Estimated by a model fitted to DFT

ML-predicted HSE run on monoclinic Ga2O3, substitutional indium impurity at the gallium site neighboring a substitutional zinc impurity at the gallium site finished: binding energy (positive if they attract) (Fermi level at the conduction band's bottom) = 0.02 eV